Q: What does ML-r2SCAN+rVV10 with HSE06 band edges give for Mg on Al's site in SrAl2S4 (space group I-4) (in the growth that favours it most) (remark: further charges may be stable)?
A: The formation energy with the Fermi level at midgap is 0.31 eV.

Task: estimate the ML-r2SCAN+rVV10 with HSE06 band edges result for a S-for-As substitution in Cs3AsTe3 (space group R3m, No. 160) (at the chemical potential limit most favorable to the defect) (remark: further charges may be stable).
Answer: formation energy with the Fermi level at midgap 1.22 eV